Estimated by a model fitted to DFT

When interstitial K next to interstitial Li in polar orthorhombic HfO2 (Pca21) is calculated with ML-estimated HSE06 (remark: shallow levels aren't counted), the E(+2/0) − E_VBM is 5.22 eV.